# ML estimates for real and hypothetical materials (not calculations)

Within ML-r2SCAN+rVV10, CoPt(001) grown on InP(100), coincidence cell 2 (remark: this method failed a lab check) is found to have a work of separation of 3.20 J/m².
NaBr [Fm-3m, #225] was studied in ML-r2SCAN+rVV10, where its shear modulus equals 14.5 GPa.